| formula | functional | remark | conduction band lineup (second layer measured from the first layer) [eV] |
|---|---|---|---|
| Al0.125Ga0.875As0.4375Sb0.5625/In0.125Al0.875As0.375Sb0.625 on In0.125Ga0.875Sb(001) | ML-HSE06 + SOC | this method failed a lab check | 0.63 |
| AlP1−xSbx (x = 0.25)/Zn0.6875Cd0.3125S0.125Se0.875 heterojunction, (001) orientation, at the in-plane lattice constant of GaAs | ML-HSE06 + SOC | this method failed a lab check | -0.20 |